Estimates, from a fitted model

# ML-estimated bulk modulus [GPa]; ML-estimated linear coefficient of thermal expansion [10⁻⁶/K]; ML-estimated point of fusion [K]; ML-estimated enthalpy of formation [eV atom⁻¹]; ML-estimated highest optical phonon frequency [cm⁻¹]
Ti13Nb3V3In2 = 119 10 1539 -0.11 313
LaB2Ir2.85Si0.15 = 231 7.6 2262 -0.65 643
Eu0.95Ru0.89Fe3.11Sb12 (Im-3, no. 204) = 90 13 1163 -0.23 258
CsEu(FeP)4 = 58 16 1513 -0.74 433
Cu0.6Co0.4Ru2O5 = 209 8 1438 -1.11 711
GaPd3 = 171 13 1452 -0.51 222
MnCu2Si = 125 16 1180 -0.13 289
TlTbSe2 = 41.8 15 1550 -1.52 162
K6Te3As2I24 = 11.9 38 604 -0.62 199
Sr8Re2W3O24 = 95 13 1618 -2.71 954
PbAlN2I = 41.0 14 1086 -0.44 986
BiZn2O5 (Pbam, no. 55) = 131 9 1335 -1.33 688
HfAlZrTi (Im-3m, no. 229) = 101 9 1710 -0.26 305
EuPt3S4 = 112 9 1509 -0.91 372
InCl3 = 13.4 30 681 -1.40 309
GaAs2O6 = 79 7.8 1161 -1.66 905
CaGeN2 = 126 7.2 1812 -0.84 807
AgCuF3 = 65 16 889 -1.57 484
WH8O4N2 = 19.4 25 514 -0.93 3033
Ca1.3Mg0.987Fe0.01Mn0.002C1.701O6 = 95 14 1374 -2.52 1494
Te2RuC2 = 33.5 13 981 0.33 1109
Nb9CoO14 = 196 7.0 1985 -2.50 714
SiPd7 = 187 12 1524 -0.30 287
TbV10Mo2 = 163 7.4 1794 -0.05 334
SrGd2Al2S2.8O4.2 (I4/mmm, no. 139) = 113 10 1815 -3.09 648
Cr3Cu2MnSi2 = 156 12 1464 -0.20 379
Cs2CaCl4 = 19.3 33 1017 -2.56 241
CrSF = 42.5 14 1290 -1.80 467
ZrNbAlC = 162 7.6 2382 -0.70 600
RbNa5Se3 = 23.7 31 1182 -1.25 186
K3ScF6 = 35.7 26 1269 -3.58 506
Mo2N3 (P63/mmc) = 302 6.3 1904 -0.35 823